These calculated values have been blurred a little, so none is exact

Compound & System & Functional & Remark & Result \\
\hline
Hf0.5Zr0.5O2 in hafnia's polar orthorhombic form, with Hf and Zr in alternate (001) planes & Mg at a site normally held by Hf adjacent to the Mg-on-Hf substitution & approximate HSE06 & Mg_Hf–Mg_Hf(-4) can rearrange into a lower defect; Mg_Hf–Mg_Hf(-4) may not be converged & binding energy (positive if they attract) (Mg_Hf(-2) + Mg_Hf(-2) → Mg_Hf–Mg_Hf(-4)) -0.53 eV \\
monoclinic HfO2 & vacant O site directly beside the H_i defect & approximate HSE06 & the atom fills the vacancy & binding energy evaluated at mid-gap 0.76 eV \\